# Properties predicted by machine learning for possibly hypothetical materials

With ML-r2SCAN with HSE06's shift, we obtain for glassy Sn–Al–Zn–O (23.3 at.% Sn, 9.7 at.% Al, 2.9 at.% Zn and 64.1 at.% O) (remark: a learned potential made the glass; this method failed a lab check) an estimated optical band gap (Tauc) of 2.6 eV.

With ML-r2SCAN with HSE06's shift, we obtain for glassy SiTeSe (atomic ratio Si:Te:Se = 20:52:28) (remark: a learned potential made the glass; this method failed a lab check) an estimated optical band gap (Tauc) of 1.0 eV.

With ML-r2SCAN with HSE06's shift, we obtain for glassy La–Ti–Pb–O (27 at.% La, 8.2 at.% Ti, 3.9 at.% Pb and 60.9 at.% O) (remark: a learned potential made the glass; this method failed a lab check) an estimated optical band gap (Tauc) of 3.9 eV.

With ML-r2SCAN with HSE06's shift, we obtain for amorphous Sb31Si10Se55Te4 (remark: a learned potential made the glass; this method failed a lab check) an estimated optical band gap (Tauc) of 1.5 eV.

Calculations on glassy GaInTeSe (atomic ratio Ga:In:Te:Se = 14:10:14:62) with ML-r2SCAN with HSE06's shift (remark: a learned potential made the glass; this method failed a lab check) yield an estimated optical band gap (Tauc) of 1.1 eV.

Calculations on glassy WGaSeS (atomic ratio W:Ga:Se:S = 26:22:26:26) with ML-r2SCAN with HSE06's shift (remark: a learned potential made the glass; this method failed a lab check) yield an estimated optical band gap (Tauc) of 1.9 eV.

Calculations on glassy Te–Pb–Zr–O (22.6 at.% Te, 11.1 at.% Pb, 3.3 at.% Zr and 63 at.% O) with ML-r2SCAN with HSE06's shift (remark: a learned potential made the glass; this method failed a lab check) yield an estimated optical band gap (Tauc) of 3.6 eV.

With ML-r2SCAN with HSE06's shift, we obtain for amorphous Al41Ag38P21 oxide (remark: a learned potential made the glass; this method failed a lab check) an estimated optical band gap (Tauc) of 3.8 eV.